{"formula": "KTl3Zn2B4O10", "sg": "P1", "case": "(3-11) face", "xc": "ML-DFT-r2SCAN", "ionization potential [eV]": 5.32}
{"formula": "ordered Hg0.5Cd0.5Se", "sg": "R3m", "case": "(11-23) face", "xc": "ML-DFT-r2SCAN", "ionization potential [eV]": 5.63}
{"formula": "Ba2PaBi3", "sg": "Fddd", "case": "(111) surface", "xc": "ML-r2SCAN+rVV10", "ionization potential [eV]": 3.30}
{"formula": "GeO3", "sg": "P21/m", "case": "(001) face", "xc": "ML-r2SCAN+rVV10", "ionization potential [eV]": 8.63}
{"formula": "SiBaO3", "sg": "R3m", "case": "(11-20) surface", "xc": "ML-DFT-r2SCAN", "ionization potential [eV]": 5.80}
{"formula": "RbB4CN3", "sg": "Cmcm", "case": "(110) face", "xc": "ML-r2SCAN+rVV10", "ionization potential [eV]": 3.17}
{"formula": "Li7TaO6", "sg": "P1", "case": "(100) face", "xc": "ML-DFT (LDA)", "ionization potential [eV]": 4.82}
{"formula": "CdIn2GeN4", "sg": "I-4", "case": "(103) face", "xc": "ML-r2SCAN+rVV10", "ionization potential [eV]": 5.29}
{"formula": "CsGdSe2", "sg": "R-3m", "case": "(0001) face", "xc": "ML-DFT-r2SCAN", "ionization potential [eV]": 1.73}
{"formula": "LaTa3N6", "sg": "P21/m", "case": "(101) face", "xc": "ML-DFT-r2SCAN", "ionization potential [eV]": 5.27}
{"formula": "Sr2NiTe3O12", "sg": "R-3m", "case": "(0001) face", "xc": "ML-r2SCAN+U", "ionization potential [eV]": 4.84}
{"formula": "FrPbBi", "sg": "Imm2", "case": "(130) face", "xc": "ML-r2SCAN+rVV10", "ionization potential [eV]": 3.01}